Machine-learning estimates for materials that may not exist (not calculations)

We ran ML-r2SCAN with HSE06's shift on amorphous Al56Lu33Si11 oxynitride with 50% N (remark: a learned potential made the glass; this method failed a lab check) and found that its estimated Tauc gap energy E<sub>T</sub> is 4.11 eV.
When the Os (0001)–1L ZrSe<sub>2</sub> interface is calculated with ML-r2SCAN+rVV10, the unrelaxed work of separation W<sub>sep</sub> is 1.47 J/m².
We ran ML-r²SCAN on Ba2Ca3Y10Sc5Se20 (space group Cm) and found that its bulk modulus is 68 GPa.
We ran ML-r2SCAN with HSE06 band edges on an interstitial H atom in hexagonal ZnWN<sub>2</sub> (space group No. 194) (remark: further charges may be stable) and found that its (+/0) level relative to the valence band maximum is 0.97 eV.
When Mg2ZnAs2 (space group Ibca) is calculated with ML-r²SCAN, the estimated band-gap energy is 1.12 eV.
We ran ML-r²SCAN on a neutral vacancy on the O sublattice in orthorhombic Nb<sub>2</sub>O<sub>5</sub> (space group No. 32) (O-rich) and found that its E<sub>f</sub> is 4.41 eV.
We ran ML-r2SCAN+U on a learned potential's paths on Mn diffusion via vacancies in triclinic Y<sub>4</sub>Ni<sub>3</sub>MnO<sub>12</sub> (space group No. 2) (ion charge: 2, path: the easiest) and found that its migration barrier E<sub>m</sub> is 2.61 eV.
We ran ML-RPBE on the (10-14) facet of rhombohedral Y<sub>2</sub>AsS (space group No. 166) and found that its ΔE_N (RPBE) is 0.75 eV.
We ran ML-r2SCAN+rVV10 with HSE06 band edges on monolayer ZrS2 on TiSe2 (remark: this method failed a lab check) and found that its φ<sub>Bn</sub> is 0.48 eV.
When bilayer VNi<sub>2</sub>Te<sub>2</sub> is calculated with ML-r2SCAN+rVV10 (remark: this method failed a lab check), the energy per unit area required to separate the layers is 0.381 J/m².
When TaN (10-10) [P-6m2] on RbZnF<sub>3</sub> (110) [Pm-3m] is calculated with ML-r2SCAN+rVV10 (remark: this method failed a lab check), the work per unit area to separate the interface into two free surfaces is 0.66 J/m².
We ran an ML model of the study of adsorption in HSE06 (starting from r2SCAN+rVV10's structures) on the (010) facet of orthorhombic Ni<sub>3</sub>SeF<sub>2</sub> (space group No. 71) and found that its adsorption energy E<sub>ads</sub> of CO calculated with the HSE06 hybrid functional is -0.77 eV.
We ran an ML model of the study of adsorption in HSE06+D4 (starting from r2SCAN's structures) on the (10-10) surface of Y2InN (space group P63/mmc) and found that its ΔE_N* (HSE06+D4) is -1.16 eV.
When an isolated V impurity in face-centered cubic Au is calculated with ML-r²SCAN, the enthalpy of solution from the pure element is -0.27 eV.
We ran ML-HSE06 on interstitial Pb in BaPbO3 (space group Pm-3m) (remark: further charges may be stable) and found that its (+/0) level relative to the valence band maximum is 0.81 eV.
When a Ga interstitial in rhombohedral Ga<sub>4</sub>C<sub>3</sub> (space group No. 166) is calculated with ML-HSE06 (remark: further charges may be stable), the (+/0) level relative to the valence band maximum is 1.53 eV.